Estimates for ideal, clean interfaces

Crystal, Method, Ideal work of separation [J m-2]
Cmce CoGe2(110) on Fm-3m Cu(111), ML-estimated r2SCAN+rVV10, 2.76
Ru(10-10)/MoP(10-11) stack, ML-estimated r2SCAN+rVV10, 5.31